Output of a DFT surrogate for real and hypothetical materials (not simulated directly)

| Compound | Method | Remark | Hole barrier from the first layer into the second [eV] |
|---|---|---|---|
| junction between Al$_{0.0625}$Ga$_{0.9375}$As$_{0.4375}$Sb$_{0.5625}$ and In$_x$Ga$_{1-x}$P (x = 0.6875) on Ge(110) | ML-HSE06 with spin–orbit coupling | this method failed a lab check | 1.06 |